Machine-learning estimates, not calculations

{"compound": "diamond cubic Si", "space_group": "Fd-3m", "system": "Ag on Si's site next to Ge on Si's site", "method": "surrogate HSE", "binding energy (E_F at the VBM, positive means attraction) [eV]": 0.14}
{"compound": "HfSiO4", "space_group": "I41/amd", "system": "In on Si's site next to Mo on Si's site", "method": "ML-estimated HSE", "remark": "shallow levels aren't counted", "transition level ε(2-/-) measured down from the CBM [eV]": 1.28}
{"compound": "α-aluminum(III) oxide", "space_group": "R-3c", "system": "Be_{Al}-Nᵢ complex", "method": "estimated HSE", "binding energy ((Be_{Al}–Nᵢ)⁰ from Be_{Al}⁻ + Nᵢ⁺, positive means attraction) [eV]": 1.43}
{"compound": "tetragonal titanium(IV) oxide (TiO₂)", "space_group": "I4₁/amd", "system": "zinc–vacancy pair moving on the titanium sublattice, anatase, q=-6", "method": "surrogate r²SCAN", "migration barrier [eV]": 2.08}